| formula | space group | theory | γ_surf [J/m^2] |
|---|---|---|---|
| Hf₂V₃Co(011̄5) surface | No. 166 | ML-r2SCAN+rVV10 | 2.89 |
| Ag₂SnSiS₄(110) surface | No. 42 | ML-r2SCAN+rVV10 | 0.41 |